Estimates for ideal, clean interfaces

Ir(100)/MgAu(111) by ML-estimated r2SCAN+rVV10 => ideal work of separation 3.8 J m-2
c-BN(110)/PdS(101) by ML-estimated r2SCAN+rVV10 => ideal work of separation 1 J m-2
Os(0001) deposited on Ti-terminated 312 MAX-type Ti3AlC2(0001) by ML-estimated r2SCAN+rVV10 (remark: this method has passed no lab check, and failed one on pairs that react) => ideal work of separation 5.7 J m-2
Fm-3m ThN(100) on Fm-3m Co2MnAl(100) by ML-estimated r2SCAN+rVV10 => ideal work of separation 2.9 J m-2